According to ML-r2SCAN+rVV10, bilayer P2O3 (remark: this method failed a lab check) has a work of separation W$_{sep}$ of 0.211 J/m2.
At the ML-r2SCAN level, ScSi$_2$Re$_2$C$_4$ [P$\bar{3}$m1, #164] shows a heat of formation of -0.18 eV atom⁻¹.
At the ML-r2SCAN with HSE06's shift level, amorphous Si87Ca13 oxynitride with 50% N (remark: a learned potential made the glass; this method failed a lab check) shows a predicted Tauc gap of 5.12 eV.
According to ML-r2SCAN, Li$_4$Y$_3$ScS$_8$ (lithium yttrium scandium sulfide) [R$\bar{3}$m, #166] (temperature: 300) has a κ$_L$ (avg., isotopically pure, 300 K, r2SCAN-BTE) of 2.05 W m⁻¹ K⁻¹.
At the ML-r2SCAN level, GdAgPb [P63mc] shows a K$_0$ of 69 GPa.
At the ML-r2SCAN+U level, Cs6Fe2O5 [C2/m] shows an effective mass of electrons of 0.59 m0.
At the ML-r2SCAN level, SrTeO3 [P21/c] (at 300 K) shows an isotopically pure lattice thermal conductivity of 1.81 W m⁻¹ K⁻¹.
According to ML-r2SCAN and r2SCAN+rVV10, In$_4$CdP$_4$Te [P2$_1$, #4] has an ε$_{inf}$ of 9.6.
At the ML-r2SCAN level, a neutral Si vacancy in GeSiAs2 [Cm] (Si-rich) shows an energy of formation of 2.12 eV.
At the ML-r2SCAN with HSE06's shift level, a-Ge$_{0.25}$S$_{0.75}$ (remark: a learned potential made the glass; this method failed a lab check) shows a predicted Tauc gap of 2.41 eV.
At the ML-r2SCAN+rVV10 level, amorphous Al62Hf38 oxynitride with 18% N (remark: a learned potential made the glass) shows a ΔE$_{form}$ of -3.03 eV atom⁻¹.
According to ML-r2SCAN, the (10-10) surface of Hf2ScS [P63/mmc] has a surface energy per unit area of 1.44 J/m2.